Estimates, from a fitted model

# ML-estimated indentation hardness [gigapascals]; ML-estimated formation enthalpy [eV per atom]
Ti0.5075Bi0.5075S2 is 1.6 -0.9
Cl<sub>0.97</sub>O<sub>0.03</sub> is 0.47 -0.16
Pt<sub>3</sub>C is 4.3 0.12
GdV2 is 2.9 0.02
NaGdSe<sub>2</sub> is 1.6 -1.9
Ga<sub>0.24</sub>Ni<sub>0.16</sub>Al<sub>0.4</sub>Ti<sub>0.2</sub> is 6.0 -0.51
Mo2NbNC2 is 22 -0.52
Cd<sub>3</sub>Se<sub>1.8</sub>Te<sub>0.2</sub>Cl<sub>2</sub> is 0.9 -0.9
Fe<sub>2</sub>B<sub>2</sub>N is 13 -0.36
Ga<sub>3</sub>ErP<sub>4</sub> is 7.0 -0.72
Ti<sub>2</sub>In<sub>0.91</sub>Sn<sub>0.09</sub>C is 4.4 -0.72
Mo<sub>0.77</sub>W<sub>0.23</sub>C is 21 -0.22
Pt<sub>6</sub>Ba is 3.6 -0.36
CoGdTlS3 is 2.0 -1.2
CuYB<sub>4</sub> is 22 -0.51
Cu0.05As1.786P0.114Te2.9 [C2/m] is 1.5 -0.03
Mn0.98Rh0.02 is 5.9 -0.07
Nb<sub>0.0894</sub>Ti<sub>2.8906</sub>Al<sub>0.964</sub>Si<sub>0.056</sub> is 6.8 -0.28
Fe<sub>5</sub>Zr is 6.4 -0.14
Ti0.9Hf0.1 is 2.6 -0.04
FCoNiPt is 2.8 -0.77
HfSnO4 [I41/amd] is 10 -2.9
Zr<sub>17</sub>Ge<sub>31</sub> is 6.4 -0.71
V5GaB2 is 14 -0.54